| formula | functional | remark | n-type Schottky barrier height [eV] |
|---|---|---|---|
| 4H-SiC (0001)/Ho interface | ML-r²SCAN with HSE06 band edges | this method failed a lab check; 4f levels left out | 1.18 |
| H-terminated diamond (111)/Rh interface | ML-r²SCAN with HSE06 band edges | this method failed a lab check | 4.63 |
| ZnTe (001)/CuS interface | ML-r²SCAN with HSE06 band edges | this method failed a lab check | 1.55 |
| β-Ga2O3 (010)/YRh interface | ML-r²SCAN with HSE06 band edges | this method failed a lab check | 0.10 |
| Cr3Si on AlGaN2(0001) | ML-r²SCAN with HSE06 band edges | this method failed a lab check | 1.32 |
| InGaAs2 (110)/ZrNi2Si2 interface | ML-r²SCAN with HSE06 band edges | this method failed a lab check | -0.11 |
| diamond (100)/TiAl interface | ML-r²SCAN with HSE06 band edges | this method failed a lab check | 3.77 |
| ZrIr2 on α-Ga2O3(0001) | ML-r²SCAN with HSE06 band edges | this method failed a lab check | 0.33 |
| GaSb (110)/ScCo interface | ML-r²SCAN with HSE06 band edges | this method failed a lab check | 0.19 |
| AlGaN2 (000-1)/LaPt2 interface | ML-r²SCAN with HSE06 band edges | this method failed a lab check | 2.76 |
| diamond (100)/Ti2AlN interface | ML-r²SCAN with HSE06 band edges | this method failed a lab check | 3.85 |
| Si (100)/TiAl2 interface | ML-r²SCAN with HSE06 band edges | this method failed a lab check | 0.26 |